Surrogate-model predictions

{"formula": "monoclinic HfO2", "case": "Li occupying one Hf site adjacent to F substituting for O", "xc": "ML-estimated HSE06", "binding energy with pair and constituents neutral [eV]": 5.34}
{"formula": "4H-SiC", "case": "nearest-neighbor pair of zinc at a carbon site and carbon on the silicon site", "xc": "ML-HSE06", "binding energy when E_F lies at the conduction band's bottom [eV]": 1.47}
{"formula": "wurtzite GaN", "sg": "P63mc", "case": "Be_i-O_i complex", "xc": "estimated HSE06", "binding energy for Be_i(+2) + O_i(0) → Be_i–O_i(+2) [eV]": 0.81}